ML-HSE06 + SOC gives the Cd0.6875Zn0.3125Se/Cd0.0625Mg0.9375S0.6875Se0.3125 heterojunction, pseudomorphic on Cd0.125Mg0.875Se0.5Te0.5(001) (remark: this method failed a lab check) a VBO (first layer relative to the second layer) of 0.84 eV.
ML-HSE06 + SOC gives the Ge0.125Si0.875/Ge0.40625Si0.59375 heterojunction, pseudomorphic on Ge0.9Sn0.1(001) (remark: this method failed a lab check) a VBO (first layer relative to the second layer) of -0.12 eV.
ML-HSE06 + SOC predicts that the GaSb0.9375As0.0625/Ga0.5625In0.4375Sb heterojunction, pseudomorphic on ZnTe(001) (remark: this method failed a lab check) has a VBO (first layer relative to the second layer) of -0.20 eV.
ML-HSE06 + SOC gives In0.5625Al0.25Ga0.1875As/In0.875Al0.125As on GaSb(001) (remark: this method failed a lab check) a VBO (first layer relative to the second layer) of 0.04 eV.
ML-HSE06 + SOC gives the Ga0.5Al0.5Sb/InP heterojunction, pseudomorphic on Al0.75Ga0.25Sb(001) (remark: this method failed a lab check) a VBO (first layer relative to the second layer) of 0.54 eV.
ML-HSE06 + SOC gives In0.4375Ga0.5625As0.125P0.875/Al0.0625In0.9375As0.75P0.25 on GaAs(001) (remark: this method failed a lab check) a VBO (first layer relative to the second layer) of -0.54 eV.
ML-HSE06 + SOC predicts that the In0.4375Ga0.5625As0.625P0.375/Ga0.75Al0.25As heterojunction, pseudomorphic on In0.375Ga0.625As(001) (remark: this method failed a lab check) has a VBO (first layer relative to the second layer) of -0.09 eV.
ML-HSE06 + SOC predicts that the InAs/Ga0.25Al0.75Sb heterojunction, pseudomorphic on In0.3125Ga0.6875As(001) (remark: this method failed a lab check) has a VBO (first layer relative to the second layer) of -0.46 eV.